Values estimated by a neural network for known or invented materials (not simulated directly)

6H-SiC(0001) covered by NiSi / ML-r2SCAN meta-GGA / interfacial energy: 1.9 J/m^2
GaAs(001) covered by Pd3B / ML-r2SCAN meta-GGA / interfacial energy: 0.5 J/m^2
ZnS(001) covered by ScIr / ML-r2SCAN meta-GGA / interfacial energy: 0.1 J/m^2
H-terminated diamond(111) covered by Ti3Ga / ML-r2SCAN meta-GGA / interfacial energy: 0.9 J/m^2
4H-SiC(000-1) covered by Lu5Si3 / ML-r2SCAN meta-GGA / interfacial energy: 1.7 J/m^2
InBi on 6H-SiC(000-1) / ML-r2SCAN meta-GGA / interfacial energy: 1.8 J/m^2
Si(110) covered by AuAl2, with Sb segregated at the interface / ML-r2SCAN meta-GGA / interfacial energy: 1.1 J/m^2
F-terminated diamond(110) covered by WRh3 / ML-r2SCAN meta-GGA / interfacial energy: -2.2 J/m^2